single-layer arsenene/VTe2 interface; ML-r2SCAN+rVV10 with HSE06 band edges (remark: this method failed a lab check); n-SBH: 1.19 eV
PbHfxSn1−xO3 (x = 0.25)/BaSnO3 heterojunction grown on KTaO3(001); an ML model of a dielectric-dependent hybrid + spin-orbit coupling (remark: this method failed a lab check); barrier height for electrons going from the first layer to the second layer: -0.80 eV
Cu12O4Se8TiZr2 (P-1, #2), (1-11) facet; ML-r2SCAN meta-GGA; surface energy per unit area: 0.35 J m⁻²
SrCaLuMnTe4 (P2/m); ML-r2SCAN meta-GGA; compression modulus: 41.5 GPa